Approximate values from a learned model for possibly hypothetical materials (not first-principles results)

Calculations on La₈ZnGa₂ (C2/m) with ML-DFT-r2SCAN yield a plasma frequency of 2.25 eV.

Calculations on the bct In (110)/monoclinic ZrS₃ (001) interface with ML-r2SCAN+rVV10 (remark: this method failed a lab check) yield a work of separation of 0.44 J/m².

Calculations on a (001)-oriented surface of ordered MgIn₀.₅Ga₁.₅S₂Se₂ (P2) with ML-r2SCAN+rVV10 yield a surface energy of 0.63 J/m2.

With ML-r2SCAN+rVV10, we obtain for C₁₄H₁₂ClIN₂O₃ (P1̄) a mean electron effective mass of 7.8 m_e.